Estimated by a model fitted to DFT

Calculations on the F$_\text{i}$–P$_\text{O}$ complex in monoclinic hafnium dioxide with estimated HSE06 (remark: shallow levels aren't counted) yield a transition level above valence band (+6/+4) of 1.2 eV.
With ML-estimated HSE06, we obtain for the S$_\text{C}$–Ag$_\text{Si}$ complex in 4H-carborundum (P6$_3$mc) a binding energy (positive if they attract) (Ag_Si(0) + S_C(+2) → Ag_Si–S_C(+2)) of 0.89 eV.